# Estimates from a network trained on simulations for materials that may not exist

formula & space group & case & method & remark & result \\
\hline
P-62m Pd2Ge(10-10) on Fm-3m LiI(100) & - & - & ML-r2SCAN+rVV10 & this method failed a lab check & ideal work of separation 0.58 J/m^2 \\
monolayer GaTe on Pb(100) & - & - & ML-r2SCAN+rVV10 with HSE06 band edges & this method failed a lab check & n-SBH 0.49 eV \\
BiAsO4 & P21/c & (001) surface & ML-r2SCAN meta-GGA & - & ionisation energy 7.87 eV \\
Na₅InGa₃BTe₁₁ & No. 139 & - & ML-r2SCAN+rVV10 & - & heat of formation -0.58 eV/atom \\
Ti4WC5 & I4/m & (310) surface & ML-r2SCAN meta-GGA & - & work function Φ 3.95 eV \\
Re (0001) on top of C (111) (diamond type) & - & - & ML-r2SCAN+rVV10 & this method failed a lab check & ideal work of separation 2.63 J/m^2 \\
lanthanum aluminum germanide & No. 216 & - & ML-r2SCAN meta-GGA & - & heat of formation -0.56 eV/atom \\
Fe (110) on top of olivine-type BeAl₂O₄ (101) & - & - & ML-r2SCAN+rVV10 with HSE06 band edges & - & n-SBH 4.28 eV \\
RbAg₂Zn₃(11-21) surface & No. 191 & - & ML-r2SCAN meta-GGA & - & work function Φ 3.06 eV \\
β-Al₀.₅Ga₁.₅O₃/β-Al₀.₇₅In₀.₅Ga₀.₇₅O₃ heterojunction, pseudomorphic on β-InScO₃(−201) & - & - & an ML model of a dielectric-dependent hybrid with spin–orbit coupling & this method failed a lab check & CBO (second layer relative to the first layer) 0.07 eV \\
β-Al₀.₇₅Ga₁.₂₅O₃/β-Al₁.₅In₀.₅O₃ heterojunction, pseudomorphic on β-Ga₂O₃(001) & - & - & an ML model of a dielectric-dependent hybrid with spin–orbit coupling & this method failed a lab check & CBO (second layer relative to the first layer) 0.18 eV \\
Co₃GaB₃ & No. 63 & neutral vacancy on the Ga sublattice (VGa), under gallium-rich conditions & ML-r2SCAN meta-GGA & - & defect formation energy 0.94 eV \\